Calculated results with some random noise added

formula	space group	system	theory	remark	result
monoclinic HfO2	-	nitrogen interstitial	approximate HSE06	N_i can rearrange into a lower defect	E(+3/+2) − E_VBM 1.57 eV
HfZrO4	Pc	Ti at a site normally held by Hf next to substitutional Ga on the Hf site, an ordered alloy	approximate HSE06	-	binding energy (positive if they attract) (Ga_Hf(0) + Ti_Hf(0) → Ga_Hf–Ti_Hf(0)) 0.09 eV